1. Ca3Sb2(001) surface in No. 12: ML-r²SCAN ionization energy 3.5 eV
2. C12H24MnN10O8 in P-1, (0001) surface: ML-r2SCAN+rVV10 ionization energy 4.0 eV